Estimated by a model fitted to DFT

At the ML-estimated HSE06 level, one C atom in place of a host O atom directly beside a single Cu interstitial in sapphire (Al2O3) shows a binding energy (positive if they attract) (Fermi level at the valence band's top) of -4.95 eV.
At the estimated HSE06 level, a vacant C site as a nearest neighbour of the P_C substitutional defect in 4H-SiC (space group P63mc) shows a fixed-charge binding energy (q = 0) of 1.39 eV.
At the ML-predicted HSE06 level, substitutional tin on the hafnium sublattice paired with interstitial lithium in polar orthorhombic HfO2 shows a complex binding energy for total charge -1 of 0.73 eV.
At the ML-predicted HSE06 level, a Cu_i interstitial beside an extra, interstitial Cu atom in silicon shows a binding energy (attraction positive) for Cu_i(+1) + Cu_i(+1) → Cu_i–Cu_i(+2) of -0.21 eV.